Q: What does ML-HSE give for SrMgGe(101) (Pnma) (from the bulk band edges)?
A: The electron affinity χ is 2.12 eV.

Task: estimate the ML-r²SCAN+rVV10 result for C8H4ClN2OCs(10-1) (P2_1/c) (from the bulk band edges).
Answer: electron affinity χ 2.40 eV